Q: What does ML-r2SCAN meta-GGA give for LaCo2Si (P63/mmc)?
A: The interconnect figure of merit ρλ is 14 ×10⁻¹⁶ Ω m².

Task: estimate the ML-r2SCAN meta-GGA result for CaAu6Mg2 (P42/m).
Answer: interconnect figure of merit ρλ 15 ×10⁻¹⁶ Ω m²

Q: What does ML-r2SCAN meta-GGA give for orthorhombic Pt₇Al₂B₂ (Cmmm, #65)?
A: The interconnect figure of merit ρλ is 21 ×10⁻¹⁶ Ω m².

Task: estimate the ML-r2SCAN meta-GGA result for Bi2Zn9Ag (P4/mmm).
Answer: interconnect figure of merit ρλ 13 ×10⁻¹⁶ Ω m²

Q: What does ML-r2SCAN meta-GGA give for SrLa2Zn2 (P4/mbm)?
A: The interconnect figure of merit ρλ is 25 ×10⁻¹⁶ Ω m².

Q: What does ML-r2SCAN meta-GGA give for tetragonal Y₅MgGa₃Si₅Ag₄ (I4̄m2, #119)?
A: The interconnect figure of merit ρλ is 31 ×10⁻¹⁶ Ω m².

Task: estimate the ML-r2SCAN meta-GGA result for tetragonal ScAgAl₂ (P4/mmm, #123).
Answer: interconnect figure of merit ρλ 11 ×10⁻¹⁶ Ω m²

Q: What does ML-r2SCAN meta-GGA give for Y10As3Te3 (P-62m)?
A: The interconnect figure of merit ρλ is 31 ×10⁻¹⁶ Ω m².